Surrogate-model predictions

diamond cubic Si (Fd-3m), As_Si substitution next to an extra, interstitial Cu atom by ML-estimated HSE06 -> association energy for As_Si(+1) + Cu_i(0) + e⁻ → As_Si–Cu_i(0) 0.43 eV
zinc-blende GaP, Se replacing a P atom next to a vacant Ga site by ML-estimated HSE06 -> charge-conserving binding energy for Se_P(+1) + v_Ga(-1) → Se_P–v_Ga(0) 1.12 eV
bulk 2H-MoS2, complex of Y at a site normally held by Mo and the P_S substitutional defect at nearest-neighbour separation by estimated HSE06 -> pair binding energy for a Fermi level at mid-gap -0.54 eV
Hf0.5Zr0.5O2 in hafnia's polar orthorhombic form, with Hf and Zr in alternate (001) planes, vacant Hf site next to the Zn_Zr substitutional defect by ML-estimated HSE06 -> complex binding energy for total charge -6 -0.77 eV
o-HfO2 (Pca21), Cd_Hf-N_O complex by ML-HSE06 -> binding energy evaluated at the conduction band's bottom -0.4 eV
ZrSiO4 (I41/amd), single B atom replacing Zr as a nearest neighbour of Y at a site normally held by Zr by estimated HSE06 -> binding energy (positive if they attract) (B_Zr(0) + Y_Zr(-1) → B_Zr–Y_Zr(-1)) 0.45 eV
zinc-blende CdTe, one In atom in place of a host Cd atom immediately neighbouring I at a site normally held by Te by ML-estimated HSE06 -> binding energy of the 0 complex -0.05 eV
monoclinic ZrO2, complex of O at a site normally held by Zr and a single S atom replacing O at nearest-neighbour separation by ML-HSE06 -> binding energy (positive if they attract) (between neutral defects) 2.25 eV
bulk 2H-WS2, Ag on W's site next to La on W's site by surrogate HSE06 -> binding energy (positive if they attract) (between neutral defects) 1.23 eV
cubic BN, nearest-neighbour pair of the V_N defect and the Hf-on-B substitution by surrogate HSE06 -> complex binding energy with E_F at the valence band's top 0.28 eV
fluorite CaF2, complex of the W_Ca substitutional defect and Si occupying one F site at nearest-neighbour separation by ML-HSE06 -> binding energy associated with Si_F(+5) + W_Ca(+2) → Si_F–W_Ca(+7) -1.66 eV
zinc-blende AlAs (F-43m), C on As's site next to Mg on Al's site by surrogate HSE06 -> binding energy (positive if they attract) (C_As(-1) + Mg_Al(-1) + h⁺ → C_As–Mg_Al(-1)) -0.05 eV
wurtzite AlN (P63mc), complex of potassium replacing an aluminum atom and manganese in place of one aluminum atom by ML-estimated HSE06 -> stabilization energy of the pair in K_Al(-2) + Mn_Al(-1) → K_Al–Mn_Al(-3) -0.91 eV
SiGe, ordered as zinc blende (the real alloy is random), first-neighbour pair formed by a single F interstitial and the Sb_Si substitutional defect by ML-estimated HSE06 -> binding energy when E_F lies at mid-gap 0.41 eV
cuprite Cu2O, complex of the F_O substitutional defect and one Ti atom in place of a host Cu atom at nearest-neighbour separation by ML-HSE06 -> energy released by the reaction F_O(-1) + Ti_Cu(+1) → F_O–Ti_Cu(0) 0.91 eV
rock-salt MgO, nearest-neighbor pair of a vacant oxygen site and germanium replacing a magnesium atom by ML-estimated HSE06 -> binding energy, neutral complex from neutral partners 1.19 eV
diamond (C), interstitial Ni directly beside the Bi_C substitutional defect by estimated HSE06 -> defect-pair binding energy for Bi_C(0) + Ni_i(0) → Bi_C–Ni_i(0) 1.84 eV
α-Al₂O₃ (R3̄c), Li replacing Al neighboring the vanadium interstitial by estimated HSE06 -> pair binding energy (isolated defects minus complex) for EF = Ev + Eg/2 2.52 eV
wurtzite GaN (P63mc), Lu replacing a Ga atom next to a Ni interstitial by ML-predicted HSE06 -> defect-pair binding energy for Lu_Ga(0) + Ni_i(+2) → Lu_Ga–Ni_i(+2) 0.2 eV
C-type Y2O3, Al on Y's site next to Sr on Y's site by surrogate HSE06 -> binding energy (positive if they attract) (Al_Y(0) + Sr_Y(-1) → Al_Y–Sr_Y(-1)) 0.29 eV
c-In2O3, vanadium interstitial next to Nb incorporated on the In sublattice by ML-estimated hybrid DFT (HSE06) -> pair binding energy (Fermi energy at mid-gap, positive means attraction) -1.7 eV
orthorhombic Si2N2O, substitutional Ge on the Si site directly beside N at a site normally held by O by ML-predicted HSE06 -> binding energy when E_F lies at mid-gap 0.29 eV
zinc-blende GaAs (F-43m), Li on Ga's site next to Sc on Ga's site by estimated HSE06 -> pair binding energy at total charge -2 0.01 eV
anatase TiO2 (I41/amd), vacancy on the O sublattice in the first coordination shell of the Cu interstitial by estimated HSE06 -> binding energy (positive if they attract) (v_O(+2) + Cu_i(+1) → v_O–Cu_i(+3)) 0.1 eV
germanium, complex of a Ga atom occupying a Ge site and an O atom at an interstitial site by ML-estimated HSE06 -> pair binding energy (Ga_Ge(-1) + O_i(0) → Ga_Ge–O_i(-1)) 0.12 eV
wurtzite ZnO (P63mc), complex of Ga on the O sublattice and one Zn atom in an interstitial position at nearest-neighbour separation by estimated HSE06 -> charge-conserving binding energy for Ga_O(+1) + Zn_i(+2) → Ga_O–Zn_i(+3) -0.21 eV
α-quartz GeO2 (P3121), Hf_Ge-Te_O pair by ML-predicted HSE06 -> equilibrium binding energy at the host's own trapped hole's level 1.66 eV
4H-SiC, B on the Si sublattice next to F substituting for C by estimated HSE06 -> pair binding energy for a Fermi level at mid-gap 2.22 eV
cubic BAs (F-43m), barium replacing a boron atom beside barium in place of one boron atom by ML-HSE06 -> fixed-charge binding energy (q = -1) 0.32 eV
zinc-blende GaSb, As on Ga's site next to a vacancy of Ga by estimated HSE06 -> binding energy (attraction positive) for As_Ga(+1) + v_Ga(-2) → As_Ga–v_Ga(-1) 1.11 eV
α-quartz SiO2, gallium on the silicon site paired with selenium on the oxygen site by estimated HSE06 -> complex binding energy for total charge +3 4.37 eV
β-Ga2O3, Zr on Ga's site next to interstitial Be by estimated HSE06 -> binding energy (positive if they attract) (Fermi level at the host's own trapped hole's level) -0.77 eV